Estimated by a model fitted to DFT

{"formula": "4H-SiC", "sg": "P63mc", "case": "complex of Cl replacing a C atom and Zn substituting for C", "xc": "estimated HSE06", "binding energy (positive if they attract) (Cl_C(+3) + Zn_C(-1) → Cl_C–Zn_C(+2)) [eV]": 1.73}
{"formula": "hexagonal GaN", "case": "complex of Y in place of one Ga atom and a F_i interstitial", "xc": "ML-predicted HSE06", "binding energy (positive if they attract) (Y_Ga(0) + F_i(0) → Y_Ga–F_i(0)) [eV]": 0.71}
{"formula": "HfO2", "sg": "Pca21", "case": "interstitial Lu atom in charge state +3, polar orthorhombic", "xc": "ML-estimated HSE06", "migration barrier [eV]": 2.56}
{"formula": "Si", "case": "Sb interstitial in the -1 charge state, diamond-cubic", "xc": "ML-HSE06", "migration enthalpy [eV]": 0.84}